Surrogate-model predictions

cubic SrF<sub>2</sub> (111) with a trigonal HfTe<sub>2</sub> (0001) overlayer by ML-predicted r2SCAN+rVV10 (remark: this method failed a lab check: work of separation) => work of separation 0.28 J m-2
orthorhombic BaMgF<sub>4</sub> (010) with a tetragonal SrS<sub>2</sub> (112) overlayer by ML-predicted r2SCAN+rVV10 => work of separation 0.9 J m-2
Pmmn RuB2(110) on P21/m HfTe3(001) by ML-predicted r2SCAN+rVV10 => work of separation 1.04 J m-2
tetragonal CoPt (101) with a hexagonal Re (0001) overlayer by ML-predicted r2SCAN+rVV10 => work of separation 5.16 J m-2
P63/mmc PtSb(10-10) on I4/mmm Ba2ZnN2(001) by ML-predicted r2SCAN+rVV10 (remark: this method failed a lab check: work of separation) => work of separation 1.16 J m-2
tetragonal CaHI (001) with a rhombohedral KNdS<sub>2</sub> (10-14) overlayer by ML-predicted r2SCAN+rVV10 => work of separation 0.21 J m-2
P42/mbc SeO2(100) on P-3m1 Rb2PtC2(10-10) by ML-predicted r2SCAN+rVV10 => work of separation 0.68 J m-2
orthorhombic VB (010) with an orthorhombic NiB (010) overlayer by ML-predicted r2SCAN+rVV10 => work of separation 5.96 J m-2